1. Be2CrN3 (space group #36): ML-DFT-r2SCAN energy of cohesion 5.07 eV atom⁻¹
2. LaVO4 (space group Pm): ML-r2SCAN+rVV10 energy of cohesion 6.68 eV atom⁻¹